Machine-learning estimates, not calculations

crystal & method & work of interfacial separation [J/m2] \\
\hline
R-3m Pt2Te3(0001) on Pnma IrGe(101) & surrogate r2SCAN+rVV10 & 1.11 \\